Machine-learning estimates:

Calculations on Sc5MgAl4 (P4/mmm) with ML-r2SCAN yield a plasma frequency ωp of 2.90 eV.
Calculations on BaSr4Au2 (P21/m) with ML-r2SCAN yield a plasma frequency ωp of 1.95 eV.
With ML-r2SCAN, we obtain for PbTlHf5B8 (P4/mmm) a plasma frequency ωp of 3.71 eV.
With ML-r2SCAN, we obtain for Rh2Sr (Fd-3m) a plasma frequency ωp of 4.30 eV.
Calculations on Ge2PSe3 (P21/m) with ML-r²SCAN+rVV10 yield a plasma frequency ωp of 2.20 eV.
Calculations on Sc10In10Ni9Pd6 (I-42m) with ML-r2SCAN yield a plasma frequency ωp of 2.46 eV.
Calculations on Co7Mn9As11 (Cmce) with ML-r2SCAN yield a plasma frequency ωp of 2.02 eV.
Calculations on VMo2B4 (Immm) with ML-r2SCAN yield a plasma frequency ωp of 5.49 eV.